Estimated by a model fitted to DFT

## orthorhombic FeP2(101) covered by hexagonal AuSn(10-10)
surrogate r²SCAN+rVV10 results
remark: this method failed a lab check: work of separation
work of separation: 1.6 J/m²

## tetragonal Zr5Te4(110) covered by tetragonal Sn(110)
surrogate r²SCAN+rVV10 results
work of separation: 0.97 J/m²

## orthorhombic AlInN2(100) [wurtzite (11-20)] covered by L21 Co2MnAl(100)
surrogate r²SCAN+rVV10 results
remark: this method failed a lab check: work of separation
work of separation: 2.97 J/m²

## tetragonal VNi3(101) covered by monoclinic Ni3Sn4(100)
surrogate r²SCAN+rVV10 results
work of separation: 4.41 J/m²

## Pm-3m HoRh(111) on P41212 SiO2(101)
surrogate r²SCAN+rVV10 results
remark: this method failed a lab check: work of separation
work of separation: 3.23 J/m²

## monoclinic As2Te3(001) covered by trigonal La2O2Se(0001)
surrogate r²SCAN+rVV10 results
work of separation: 0.45 J/m²

## Li(110) bonded to Mo-terminated Mo2B(001)
surrogate r²SCAN+rVV10 results
remark: this method has passed no lab check, and failed one on pairs that react
work of separation: 2.17 J/m²

## R-3c InF3(10-14) on Pca21 ZrO2(110)
surrogate r²SCAN+rVV10 results
work of separation: 2.6 J/m²

## Pm-3n V3Sb(100) on R-3m BaTiF6(01-12)
surrogate r²SCAN+rVV10 results
remark: this method failed a lab check: work of separation
work of separation: 1.11 J/m²